Neural-network predictions for known or invented materials

Calculations on NaPO3 (sodium metaphosphate) (P-1) with ML-r2SCAN meta-GGA yield a width of the largest phonon bandgap of 125 cm^-1.

With ML-r2SCAN+rVV10, we obtain for Mo3Se2S4 (P-6m2) an elastic stiffness C11 of 209 GPa.

With ML-r2SCAN meta-GGA, we obtain for CaAlIO6 (P-31c) a ΔE to next CB of 0.2 eV.

With ML-r2SCAN meta-GGA, we obtain for Mo3Ge2 (I4/mmm) an imaginary dielectric function ε2 (interband only) at 5 eV of 13.

With ML-r2SCAN meta-GGA, we obtain for Al4Na3Ge2 (R-3m) an imaginary dielectric function ε2 (interband only) at 0.5 eV of 16.

Calculations on Fm-3m Al(111) on P-62m Pt2Ge(10-10) with ML-r2SCAN+rVV10 yield a minimum distance across the interface d_min of 2.4 Å.

Calculations on BeB3Pb2ClO7 (P321) (at T = 300 K) with ML-r2SCAN meta-GGA yield a lattice contribution to the thermal diffusivity of 0.7 mm²/s.

With ML-r2SCAN+rVV10, we obtain for a-Si0.82Al0.18O1.184N0.484 (remark: a learned potential made the glass) a mean bond length of 1.69 Å.

Calculations on hexagonal Nb3S4(10-10) on a cubic zinc selenide (110) substrate with ML-r2SCAN+rVV10 yield an interface dipole (ID) of -0.8 eV.

With ML-r2SCAN+rVV10, we obtain for tetragonal diiron boride (101) on a cubic CoGa(110) substrate a contact potential difference Φ(Fe2B) − Φ(CoGa) of -0.8 eV.

With ML-r2SCAN+rVV10, we obtain for ordered Sn3TaTe1.5Se0.5 (P1) an imaginary dielectric function ε2 (interband only) at 1 eV of 23.

With ML-r2SCAN+rVV10, we obtain for Fe8In (R-3) a maximum local magnetic moment of 2.8 Bohr magnetons.

Calculations on GaPt2In8 (C2/m) with ML-r2SCAN meta-GGA yield a spectral reflectance R(λ) at 650 nm of 75 %.

With ML-r2SCAN meta-GGA, we obtain for In3NiTi4 (P4/mmm) (remark: probably metallic, and in good metals electrons carry most of the heat) a minimum lattice thermal conductivity of 0.9 W/(m·K).

Calculations on BiRb3Se3 (P2_13) with ML-r2SCAN+rVV10 yield a mean sound velocity vm of 1.5 km s⁻¹.

Calculations on Ag16Cr3TiLiF30 (Immm) with ML-HSE06 hybrid DFT yield an estimated band-gap energy (incl. SOC) of 2.5 eV.

Calculations on MgSb2S2O4F12 (P-1) with ML-r2SCAN+U+rVV10 yield an elastic modulus of 25 GPa.

Calculations on Zn2CaLiCs2As3 (Cm) (at T = 300 K) with ML-r2SCAN+rVV10 yield an ω at 50% κph accumulation of 37 cm^-1.

Calculations on CuPt3Ba2Ge4 (P-4m2) with ML-r2SCAN meta-GGA yield a ρ × λ (best axis) of 12 ×10⁻¹⁶ Ω m².

Calculations on Li3CuS3O12 (Cmc2_1) with ML-r2SCAN meta-GGA yield an elastic modulus of 59 GPa.

With ML-r2SCAN+U, we obtain for V3(SbO4)4 (P21/c) a CB1–CB2 separation within the CBM spin channel of 0.0 eV.

Calculations on UGaO3 (P-31m) with ML-r2SCAN meta-GGA yield a phonon band center of 286 cm^-1.

Calculations on Y2SnTe4 (Pnma) (at T = 300 K) with ML-r2SCAN+rVV10 yield an ω at 50% κph accumulation of 29 cm^-1.

With ML-r2SCAN meta-GGA, we obtain for Sc2Zr4Ti (R3m) a σ_abs/V for a small spherical nanoparticle in water at λ = 400–700 nm of 14 μm²/μm³.